Estimates, from a fitted model

# ML-estimated Debye θ [K]; ML-estimated volume per atom [Å³/atom]; ML-estimated thermal conductivity [W/(m K)]; ML-estimated incompressibility [GPa]; ML-estimated Young's modulus [GPa]
LaAl4Ga2Ir 350, 18.72, 22.1, 98, 137
LaOs4In12 240, 22.0, 6.2, 94, 127
ScBi2 (Cmcm) 170, 26.7, 16.6, 60, 68
Pt3Ge 240, 14.82, 1.50, 229, 160
K0.95Ni1.8042Pd0.0558Se2 200, 20.7, 2.47, 37.3, 43.9
Mn0.77Rh1.23 400, 13.95, 32.7, 176, 244
Co2(CO3)3 480, 10.56, 5.4, 65, 100
CaSnGe 260, 25.9, 16.6, 46.1, 66